Estimated by a model fitted to DFT

o-HfO₂ in Pca2₁, orthorhombic, W–Lu complex (WHf–LuHf) by surrogate HSE06 -> complex binding energy (Lu(Hf)′ + W(Hf)× ⇌ (Lu(Hf)-W(Hf))′, positive means attraction) 0.06 eV
theta-Al₂O₃ in C2/m, monoclinic, Se–La complex (SeO–LaAl) by estimated HSE06 (remark: shallow levels aren't counted) -> E_CBM - E(4+/3+) 6.26 eV